Surrogate-model predictions

Calculations on one B atom in place of a host Ga atom next to a single Lu atom replacing Ga in zinc-blende GaAs (space group F-43m) with surrogate HSE06 yield a binding energy with the Fermi level at the conduction band's bottom of 0.15 eV. Calculations on an antimony atom occupying a carbon site beside a gallium atom occupying a carbon site in diamond with ML-estimated HSE06 yield an energy lowering upon pairing, Ga_C(0) + Sb_C(+1) → Ga_C–Sb_C(+1) of 0.08 eV. Calculations on the Al_Si-Ba_Si complex in beta-Si3N4 with surrogate HSE06 yield a complex binding energy for total charge 0 of 0.91 eV. With surrogate HSE06, we obtain for a complex of phosphorus in place of one carbon atom and an extra, interstitial potassium atom in 4H-SiC a charge-neutral pair binding energy of -0.02 eV.